ML estimates for known or invented materials (not first-principles results)

## trigonal YFeNi2Ge2 in P-3m1, (11-20) slab
ML-r2SCAN results
work function: 4.25 eV

## interface between Pt(001) and Ti-terminated CaTiO3(010) (orthorhombic perovskite structure)
ML-r²SCAN+rVV10 results
remark: this method failed a lab check
work of separation: 1.46 J/m²